Ga-terminated 211 MAX-type Ti2GaC (0001) with a K (110) overlayer was studied in ML-r2SCAN+rVV10, where its spacing equals 2.6 Å.

rutile-type IrO2 (110) with a Co (0001) overlayer was studied in ML-r2SCAN+rVV10, where its spacing equals 1.4 Å.

Within ML-r2SCAN+rVV10, valentinite-type Sb2O3 (100) with a CuPd (110) overlayer is found to have a spacing of 2.1 Å.

orthorhombic perovskite-type YAlO3 (001) with a Sb (0001) overlayer was studied in ML-r2SCAN+rVV10, where its spacing equals 2.5 Å.

Within ML-r2SCAN+rVV10, spinel-type MgAl2O4 (001) with a CuZn (110) overlayer is found to have a spacing of 2.6 Å.

Sn-terminated 211 MAX-type Zr2SnC (0001) with a Re (0001) overlayer was studied in ML-r2SCAN+rVV10, where its spacing equals 2.4 Å.

δ-MoN-type MoN (10−11) with a CoAl (110) overlayer was studied in ML-r2SCAN+rVV10, where its spacing equals 1.8 Å.

Au(001) on TiAl-ended Ti3AlN(001) (antiperovskite structure) was studied in ML-r2SCAN+rVV10, where its spacing equals 2.0 Å.

Bi(0001) on LaAlO3(10−10) (rhombohedral perovskite structure) was studied in ML-r2SCAN+rVV10, where its spacing equals 2.3 Å.

rock salt-type TiN (001) with a Ni (111) overlayer was studied in ML-r2SCAN+rVV10, where its spacing equals 2.1 Å.

α-MoB-type MoB (112) with a Ni (001) overlayer was studied in ML-r2SCAN+rVV10, where its spacing equals 1.5 Å.

Pt(111) on RuSi(110) (caesium chloride structure) was studied in ML-r2SCAN+rVV10, where its spacing equals 2.1 Å.